# Properties predicted by machine learning for real and hypothetical materials (not simulated directly)

With ML-DFT-r2SCAN, we obtain for Al3Cu6Ga3NiThY3 (No. 129) an estimated energy gap of 0.00 eV.
Calculations on Mn4Mo12Y3 (No. 194) with ML-DFT-r2SCAN yield an estimated energy gap of 0.00 eV.
With ML-rev-vdW-DF2, we obtain for As3In2Th2 (No. 187) an estimated energy gap of 0.00 eV.
With ML-DFT-r2SCAN, we obtain for Ca2LaPtO6 (P21/c) an estimated energy gap of 0.00 eV.
Calculations on O2PbTh3 (No. 12) with ML-r2SCAN+rVV10 yield an estimated energy gap of 0.00 eV.
Calculations on Hf2Mn2Al (P4/mbm) with ML-DFT-r2SCAN yield an estimated energy gap of 0.00 eV.
With ML-DFT-r2SCAN, we obtain for O8P2PaRb (No. 147) an estimated energy gap of 3.12 eV.
Calculations on Cu2S5Sn2Zr (No. 12) with ML-DFT-r2SCAN yield an estimated energy gap of 0.41 eV.